# Output of a DFT surrogate

Co (10-11) [P63/mmc]/GeSb2Te4 (0001) [R-3m] stack
functional: ML-r²SCAN+rVV10 with HSE06 band edges
remark: this method failed a lab check
electron Schottky barrier: -0.07 eV

I4/mmm La2BiO2(101) on I-42m Cu2ZnGeSe4(101)
functional: ML-r²SCAN+rVV10 with HSE06 band edges
remark: this method failed a lab check
electron Schottky barrier: 0.08 eV

Mo3Ga (111) [Pm-3n]/Na2S (111) [Fm-3m] stack
functional: ML-r²SCAN+rVV10 with HSE06 band edges
remark: this method failed a lab check
electron Schottky barrier: 0.24 eV

Mo2GaC (0001) [P63/mmc]/TlBiS2 (10-14) [R-3m] stack
functional: ML-r²SCAN+rVV10 with HSE06 band edges
remark: this method failed a lab check
electron Schottky barrier: -0.34 eV

InTe (100) [Fm-3m]/Na4OI2 (001) [I4/mmm] stack
functional: ML-r²SCAN+rVV10 with HSE06 band edges
remark: this method failed a lab check
electron Schottky barrier: 2.44 eV

Pd (111) [Fm-3m]/NiSi3P4 (101) [I-42m] stack
functional: ML-r²SCAN+rVV10 with HSE06 band edges
remark: this method failed a lab check
electron Schottky barrier: 0.54 eV

I41/amd Sn(110) on R3m BaTiO3(11-20)
functional: ML-r²SCAN+rVV10 with HSE06 band edges
remark: this method failed a lab check
electron Schottky barrier: 0.28 eV

Fe4N (111) [Pm-3m]/Sm2O2S (01-11) [P-3m1] stack
functional: ML-r²SCAN+rVV10 with HSE06 band edges
remark: this method failed a lab check; 4f levels left out
electron Schottky barrier: 1.27 eV

FePt (001) [P4/mmm]/CaO (100) [Fm-3m] stack, lattice match 2
functional: ML-r²SCAN+rVV10 with HSE06 band edges
remark: this method failed a lab check
electron Schottky barrier: 2.07 eV

P4/mmm FePt(001) on Fm-3m ZrO2(110)
functional: ML-r²SCAN+rVV10 with HSE06 band edges
remark: this method failed a lab check
electron Schottky barrier: 1.01 eV

Ti (0001) [P63/mmc]/SnO (001) [P4/nmm] stack
functional: ML-r²SCAN+rVV10 with HSE06 band edges
remark: this method failed a lab check
electron Schottky barrier: -0.11 eV

Ir2P (111) [Fm-3m]/Sr2Nb2O7 (010) [Cmc21] stack
functional: ML-r²SCAN+rVV10 with HSE06 band edges
remark: this method failed a lab check
electron Schottky barrier: 0.31 eV

YSb (100) [Fm-3m]/HfGeO4 (001) [I41/a] stack
functional: ML-r²SCAN+rVV10 with HSE06 band edges
remark: this method failed a lab check
electron Schottky barrier: 1.36 eV

PdTe2 (0001) [P-3m1]/Na3OCl (100) [Pm-3m] stack
functional: ML-r²SCAN+rVV10 with HSE06 band edges
remark: this method failed a lab check
electron Schottky barrier: 1.64 eV

Fm-3m Ag(110) on Fm-3m LiF(100)
functional: ML-r²SCAN+rVV10 with HSE06 band edges
remark: this method failed a lab check
electron Schottky barrier: 5.37 eV

Cmcm YSi(010) on P-3m1 MgO2H2(0001)
functional: ML-r²SCAN+rVV10 with HSE06 band edges
remark: this method failed a lab check
electron Schottky barrier: 0.85 eV

IrSi (101) [Pnma]/Si2N2O (110) [Cmc21] stack
functional: ML-r²SCAN+rVV10 with HSE06 band edges
remark: this method failed a lab check
electron Schottky barrier: 4.17 eV

TmIn3 (100) [Pm-3m]/BaMoO4 (001) [I41/a] stack
functional: ML-r²SCAN+rVV10 with HSE06 band edges
remark: this method failed a lab check; 4f levels left out
electron Schottky barrier: 0.54 eV

Au (111) [Fm-3m]/LaSF (001) [P4/nmm] stack
functional: ML-r²SCAN+rVV10 with HSE06 band edges
remark: this method failed a lab check
electron Schottky barrier: 0.06 eV

P6/mmm LaGa2(0001) on C2/m GaTe(20-1)
functional: ML-r²SCAN+rVV10 with HSE06 band edges
remark: this method failed a lab check
electron Schottky barrier: 0.86 eV

P63/mmc Zr(0001) on F-43m InP(110)
functional: ML-r²SCAN+rVV10 with HSE06 band edges
remark: this method failed a lab check
electron Schottky barrier: 0.33 eV

AlB2 (10-11) [P6/mmm]/ZrOS (110) [P213] stack
functional: ML-r²SCAN+rVV10 with HSE06 band edges
remark: this method failed a lab check
electron Schottky barrier: 0.77 eV

Fe (110) [Im-3m]/RbYS2 (0001) [R-3m] stack
functional: ML-r²SCAN+rVV10 with HSE06 band edges
remark: this method failed a lab check
electron Schottky barrier: 2.94 eV

Au (100) [Fm-3m]/Sc2O3 (110) [Ia-3] stack
functional: ML-r²SCAN+rVV10 with HSE06 band edges
remark: this method failed a lab check
electron Schottky barrier: 2.96 eV

Fm-3m Ir2P(110) on P-3m1 Ba3MgNb2O9(0001)
functional: ML-r²SCAN+rVV10 with HSE06 band edges
remark: this method failed a lab check
electron Schottky barrier: 1.67 eV

Ta (110) [Im-3m]/BaO (100) [Fm-3m] stack, lattice match 2
functional: ML-r²SCAN+rVV10 with HSE06 band edges
remark: this method failed a lab check
electron Schottky barrier: -0.06 eV

ZrRu (100) [Pm-3m]/GeTe (100) [Fm-3m] stack
functional: ML-r²SCAN+rVV10 with HSE06 band edges
remark: this method failed a lab check
electron Schottky barrier: 0.39 eV

HoHg (111) [Pm-3m]/Mg4Nb2O9 (0001) [P-3c1] stack
functional: ML-r²SCAN+rVV10 with HSE06 band edges
remark: this method failed a lab check; 4f levels left out
electron Schottky barrier: 0.40 eV

MoP (10-10) [P-6m2]/Rb2Te (110) [Fm-3m] stack
functional: ML-r²SCAN+rVV10 with HSE06 band edges
remark: this method failed a lab check
electron Schottky barrier: 0.93 eV

NbAu2 (10-10) [P6/mmm]/ZnO (0001)A [P63mc] stack
functional: ML-r²SCAN+rVV10 with HSE06 band edges
remark: this method failed a lab check
electron Schottky barrier: 0.07 eV

CuAl2 (110) [I4/mcm]/Ba3SiO5 (110) [I4/mcm] stack, lattice match 2
functional: ML-r²SCAN+rVV10 with HSE06 band edges
remark: this method failed a lab check
electron Schottky barrier: 1.66 eV

Cu (110) [Fm-3m]/LaYO3 (100) [Pnma] stack, lattice match 2
functional: ML-r²SCAN+rVV10 with HSE06 band edges
remark: this method failed a lab check
electron Schottky barrier: 2.85 eV